Compound  Space group  Theory  Remark  Result
Bi7Ba12C12SbO48  R-3  ML-r2SCANh  -  energy of formation -2.12 eV/atom
amorphous SiO2-Al2O3-Y2O3 (molar ratio 63:29.5:7.5)  -  ML-HSE06  a learned potential made the glass  predicted gap with tail states 5.69 eV
Au3PtGa2Ca4  C2/m  ML-r2SCAN  -  plasma frequency 3.62 eV
amorphous Ta2O5-doped ZrO2 (8.7 mol% Ta2O5)  -  ML-r2SCAN+rVV10  a learned potential made the glass  density 6.02 g/cm³